Learned estimates of DFT results for known or invented materials.

We ran ML-r²SCAN+rVV10 on monolayer Bi2Se3 on VTe2 and found that its unrelaxed W$_{sep}$ is 0.3 J m-2.
We ran ML-r²SCAN+rVV10 on monolayer SnS2 on TaN(100) and found that its unrelaxed W$_{sep}$ is 4.6 J m-2.
When monolayer BiOBr on Ru(10-11) is calculated with ML-r²SCAN+rVV10, the unrelaxed W$_{sep}$ is 0.6 J m-2.
When monolayer ZrNCl on Zn(0001) is calculated with ML-r²SCAN+rVV10, the unrelaxed W$_{sep}$ is 0.3 J m-2.
When SnS monolayer contacted by Sb(01$\bar{1}$2) is calculated with ML-r²SCAN+rVV10, the unrelaxed W$_{sep}$ is 0.4 J m-2.
When PtTe$_{2}$ monolayer contacted by CoSi$_{2}$(110) is calculated with ML-r²SCAN+rVV10, the unrelaxed W$_{sep}$ is 1.2 J m-2.
We ran ML-r²SCAN+rVV10 on GaS monolayer contacted by Mo(100) and found that its unrelaxed W$_{sep}$ is 4.4 J m-2.
We ran ML-r²SCAN+rVV10 on SnSe monolayer contacted by graphite and found that its unrelaxed W$_{sep}$ is 0.3 J m-2.
When monolayer Bi2Se3 on Hf(10-10) is calculated with ML-r²SCAN+rVV10, the unrelaxed W$_{sep}$ is 5.5 J m-2.
We ran ML-r²SCAN+rVV10 on MoSi$_{2}$N$_{4}$ monolayer contacted by Hf(0001) and found that its unrelaxed W$_{sep}$ is 0.4 J m-2.
We ran ML-r²SCAN+rVV10 on ZrNCl monolayer contacted by CuZn(110) and found that its unrelaxed W$_{sep}$ is 0.3 J m-2.
When SnS$_{2}$ monolayer contacted by Ni(110) is calculated with ML-r²SCAN+rVV10, the unrelaxed W$_{sep}$ is 5.2 J m-2.
We ran ML-r²SCAN+rVV10 on BiOI monolayer contacted by VS$_{2}$ and found that its unrelaxed W$_{sep}$ is 0.3 J m-2.
We ran ML-r²SCAN+rVV10 on monolayer MoS2 on Ta(111) and found that its unrelaxed W$_{sep}$ is 2.3 J m-2.
When WS$_{2}$ monolayer contacted by VN(100) is calculated with ML-r²SCAN+rVV10, the unrelaxed W$_{sep}$ is 0.6 J m-2.
We ran ML-r²SCAN+rVV10 on SnSe$_{2}$ monolayer contacted by Cu(110) and found that its unrelaxed W$_{sep}$ is 3.7 J m-2.
We ran ML-r²SCAN+rVV10 on MoSe$_{2}$ monolayer contacted by PtTe and found that its unrelaxed W$_{sep}$ is 0.3 J m-2.
When MoTe$_{2}$ monolayer contacted by AuAl$_{2}$(111) is calculated with ML-r²SCAN+rVV10, the unrelaxed W$_{sep}$ is 0.6 J m-2.
When PdSe$_{2}$ monolayer contacted by 1T-TaS$_{2}$ is calculated with ML-r²SCAN+rVV10, the unrelaxed W$_{sep}$ is 0.3 J m-2.
When HfSe$_{2}$ monolayer contacted by Mg(0001) is calculated with ML-r²SCAN+rVV10, the unrelaxed W$_{sep}$ is 0.6 J m-2.
We ran ML-r²SCAN+rVV10 on MoS$_{2}$ monolayer contacted by Bi(01$\bar{1}$2) and found that its unrelaxed W$_{sep}$ is 0.4 J m-2.
When ZrSe$_{3}$ monolayer contacted by PdBi$_{2}$ is calculated with ML-r²SCAN+rVV10, the unrelaxed W$_{sep}$ is 0.6 J m-2.
We ran ML-r²SCAN+rVV10 on monolayer h-BN on V(110) and found that its unrelaxed W$_{sep}$ is 1.6 J m-2.
We ran ML-r²SCAN+rVV10 on MoS$_{2}$ monolayer contacted by AuAl$_{2}$(111) and found that its unrelaxed W$_{sep}$ is 0.7 J m-2.